ML estimates for materials that may not exist.

Calculations on Nb3Rh in contact with InGaAs2(001) with ML-r2SCAN meta-GGA yield an interface energy of 0.49 J/m^2.
With ML-r2SCAN meta-GGA, we obtain for NbGa3 in contact with CdS(0001) an interface energy of 0.77 J/m^2.
Calculations on NbGa3 in contact with Ge(001) with ML-r2SCAN meta-GGA yield an interface energy of 1.09 J/m^2.
With ML-r2SCAN meta-GGA, we obtain for BaSi on Ge(001) an interface energy of -0.23 J/m^2.
With ML-r2SCAN meta-GGA, we obtain for Tl in contact with AlGaN2(000-1) an interface energy of 2.07 J/m^2.
With ML-r2SCAN meta-GGA, we obtain for Cr3B4 in contact with β-Ga2O3(100) an interface energy of 2.16 J/m^2.
Calculations on MgAu in contact with Si(001), with Mg segregated at the interface with ML-r2SCAN meta-GGA yield an interface energy of 0.89 J/m^2.
Calculations on Ti3Ir on α-Ga2O3(0001) with ML-r2SCAN meta-GGA yield an interface energy of -3.75 J/m^2.
With ML-r2SCAN meta-GGA, we obtain for Sr5Ge3 on O-terminated diamond(111) an interface energy of -4.35 J/m^2.
With ML-r2SCAN meta-GGA, we obtain for Cr3Ga in contact with α-Ga2O3(0001) an interface energy of 1.91 J/m^2.
With ML-r2SCAN meta-GGA, we obtain for Ti4P3 in contact with Ge(110) an interface energy of 1.09 J/m^2.
Calculations on Na in contact with AlP(110) with ML-r2SCAN meta-GGA yield an interface energy of 0.01 J/m^2.
Calculations on YAu on Si(001) with ML-r2SCAN meta-GGA yield an interface energy of 0.24 J/m^2.
Calculations on Sc3Si5 in contact with Ga2AsP(001) with ML-r2SCAN meta-GGA yield an interface energy of 0.15 J/m^2.
With ML-r2SCAN meta-GGA, we obtain for Pd3Sn in contact with CdTe(110) an interface energy of 0.70 J/m^2.
With ML-r2SCAN meta-GGA, we obtain for Yb in contact with GaN(0001) an interface energy of 0.02 J/m^2.